Estimates for ideal, clean interfaces

1. La(001)/Al₂O₃(100) (β-gallia structure) interface: ML-estimated r2SCAN+rVV10 (remark: this method failed a lab check: a work of adhesion's change between two substrates) work of interfacial separation per unit area 0.6 J m-2
2. Nb₃B₂(100) with a TaS₂(0001) overlayer: ML-estimated r2SCAN+rVV10 interface separation energy 2.3 J m-2
3. SrPd₅(101̄0) with a Cu(100) overlayer: ML-estimated r2SCAN+rVV10 interface separation energy 3.4 J m-2
4. cubic CuI(110) with a NbPd₃(001) overlayer: ML-estimated r2SCAN+rVV10 (remark: this method failed a lab check: work of separation) interface separation energy 1.6 J m-2
5. Bi(0001)/CaTiO₃(001) (orthorhombic perovskite type) interface: ML-estimated r2SCAN+rVV10 (remark: this method failed a lab check: a work of adhesion's change between two substrates) work of interfacial separation per unit area 0.4 J m-2
6. AlGaAs₂(100) [zincblende (110)] with a NaHoS₂(101̄4) overlayer: ML-estimated r2SCAN+rVV10 interface separation energy 0.7 J m-2
7. SrRuO₃(100) with a Pt₃Si(101̄) overlayer: ML-estimated r2SCAN+rVV10 interface separation energy 2.6 J m-2
8. InGaO₃(101̄2) with a MgAu(100) overlayer: ML-estimated r2SCAN+rVV10 (remark: this method failed a lab check: work of separation) interface separation energy 2.8 J m-2